These calculated values have been blurred a little, so none is exact

{"formula": "diamond cubic Si", "sg": "Fd-3m", "case": "In on Si's site next to interstitial Cu", "xc": "approximate HSE", "pair binding energy for neutral pair from neutral constituents (energy cost of separating the pair) [eV]": 0.95}
{"formula": "HfO2", "sg": "Pca21", "case": "Al on Hf's site next to Si on Hf's site", "xc": "approximate HSE", "remark": "the host may rearrange around Al_Hf–Si_Hf(+1); the host may rearrange around Al_Hf–Si_Hf(+2)", "(2+/+) defect level above the top of the valence band [eV]": 0.59}
{"formula": "aluminum nitride", "case": "interstitial oxygen diffusion, q=-2", "xc": "approximate r²SCAN", "(0 0 1) in-plane migration barrier [eV]": 1.13}
{"formula": "monoclinic ordered Hf0.5Zr0.5O2", "sg": "Pc", "case": "Al_Hf–H_i center, an ordered alloy", "xc": "approximate HSE", "pair binding energy for neutral pair from neutral constituents (energy cost of separating the pair) [eV]": 5.09}